Machine-learning estimates, not calculations

Crystal & Theory & Work of separation W$_{sep}$ [J/m²] \\
\hline
Im-3m Na(110) on P6222 NbGe2(10-10) & surrogate r2SCAN+rVV10 & 1.33 \\
LaBO$_{3}$ (100) grown on MgTiO$_{3}$ (01-12) & surrogate r2SCAN+rVV10 & 1.31 \\
Fm-3m LiBr(100) on R-3c Al2O3(11-23) & surrogate r2SCAN+rVV10 & 0.97 \\
Ibam Ti6Ge5(110) on C2/c Pd5B2(201) & surrogate r2SCAN+rVV10 & 3.33 \\